Estimated by a model fitted to DFT

surrogate r2SCAN+rVV10 gives a HgIn(101̄4) (R3̄m)/Zr(101̄1) (P6₃/mmc) junction an interfacial work of separation of 2.6 J/m2.